Values estimated by a neural network for possibly hypothetical materials (not calculations)

[ML-r2SCAN] Y4Sc3Os3Pb6O26 (C2/m, no. 12): electronic part of the relative permittivity at the r²SCAN level = 8.4
[ML-r2SCAN] Cs2LiCl3 (Pnma, no. 62): electronic part of the relative permittivity at the r²SCAN level = 2.52